amorphous Ta2Zr2O9/InGaAs2 / ML-r2SCAN with hybrid band edges (remark: a learned potential made the glass; this method failed a lab check) / CBO (Ta2Zr2O9 minus InGaAs2): 2.21 eV
CaTiN2 (R-3m) / ML-DD-r2SCANH / estimated electronic band gap: 0.92 eV
H12C12BrO4 (P1) / ML-r2SCAN+rVV10 / hole effective mass mh*: 7.7 m0
Ag(001) in contact with CaMoO4(001) / ML-r2SCAN+rVV10 (remark: this method failed a lab check) / interface separation energy: 0.51 J m⁻²